Machine-learning estimates for known or invented materials (not simulated directly)

Calculations on rhombohedral Ti5Co8Rh2In5 (space group R-3m) with ML-r²SCAN yield a shear modulus of 80 GPa.

With ML-r2SCAN+rVV10 with HSE06 band edges, we obtain for Sr2SnS4(100) (Ama2) on CaZrO3(100) (Pnma), lattice match 3 a valence offset (film less substrate) of 1.10 eV.